Estimated by a model fitted to DFT

Q: What does ML-r2SCAN+rVV10 give for an orthorhombic MoP₂ (010)/hexagonal PbI₂ (0001) junction (remark: this method failed a lab check: work of separation)?
A: The work per unit area to separate the interface into two free surfaces is 0.23 J/m^2.

Task: estimate the ML-r2SCAN+rVV10 result for an orthorhombic Ru₂Si (010)/orthorhombic Si₂N₂O (100) junction (remark: this method failed a lab check: work of separation).
Answer: work per unit area to separate the interface into two free surfaces 2.52 J/m^2

Q: What does ML-r2SCAN+rVV10 give for an orthorhombic Ni₃B (010)/orthorhombic BaI₂ (100) junction (remark: this method failed a lab check: work of separation)?
A: The work per unit area to separate the interface into two free surfaces is 0.99 J/m^2.

Q: What does ML-r2SCAN+rVV10 give for a cubic LaPt₂ (100)/tetragonal Zr₃Si (100) junction?
A: The work per unit area to separate the interface into two free surfaces is 3.44 J/m^2.

Task: estimate the ML-r2SCAN+rVV10 result for a tetragonal TaP (103)/rhombohedral PdCoO₂ (011̄2) junction.
Answer: work per unit area to separate the interface into two free surfaces 1.74 J/m^2

Q: What does ML-r2SCAN+rVV10 give for a Fe2P-type Pd₂Si (112̄1)/hexagonal TaS₂ (0001) junction?
A: The work per unit area to separate the interface into two free surfaces is 1.18 J/m^2.

Task: estimate the ML-r2SCAN+rVV10 result for a cubic LiZn (100)/hexagonal SrAgP (101̄0) junction (remark: this method failed a lab check: work of separation).
Answer: work per unit area to separate the interface into two free surfaces 1.16 J/m^2

Q: What does ML-r2SCAN+rVV10 give for BaSO₄ (100) with a Tl (0001) overlayer (remark: this method failed a lab check: a work of adhesion's change between two substrates)?
A: The reversible work per unit area to separate the interface into two free surfaces is 0.42 J/m^2.

Q: What does ML-r2SCAN+rVV10 give for a bct Pa (110)/rhombohedral PdCoO₂ (0001) junction?
A: The work per unit area to separate the interface into two free surfaces is 6.1 J/m^2.

Q: What does ML-r2SCAN+rVV10 give for a tetragonal Zr₃Te (110)/tetragonal Si₃Ge (110) [diamond structure (100)] junction (remark: this method failed a lab check: work of separation)?
A: The work per unit area to separate the interface into two free surfaces is 4.29 J/m^2.

Q: What does ML-r2SCAN+rVV10 give for P21/m Ta2Se3(10-1) on Fd-3m MgCu2(100)?
A: The work per unit area to separate the interface into two free surfaces is 1.17 J/m^2.

Task: estimate the ML-r2SCAN+rVV10 result for P-3m1 TiSe2(0001) on R-3m Bi2Te2S(0001) (remark: this method failed a lab check: work of separation).
Answer: work per unit area to separate the interface into two free surfaces 0.28 J/m^2

Task: estimate the ML-r2SCAN+rVV10 result for a face-centered cubic Ni (110)/orthorhombic Ni₂Si (100) junction.
Answer: work per unit area to separate the interface into two free surfaces 4.67 J/m^2

Task: estimate the ML-r2SCAN+rVV10 result for Fm-3m ThGe(100) on I-42m Cu2ZnGeSe4(001) (remark: this method failed a lab check: work of separation).
Answer: work per unit area to separate the interface into two free surfaces 1.16 J/m^2

Q: What does ML-r2SCAN+rVV10 give for a tetragonal MoSi₂ (001)/Pu2C3-type Y₂C₃ (110) junction?
A: The work per unit area to separate the interface into two free surfaces is 2.65 J/m^2.

Task: estimate the ML-r2SCAN+rVV10 result for a hexagonal PtSn (101̄0)/orthorhombic TaVO₅ (100) junction (remark: this method failed a lab check: work of separation).
Answer: work per unit area to separate the interface into two free surfaces 0.47 J/m^2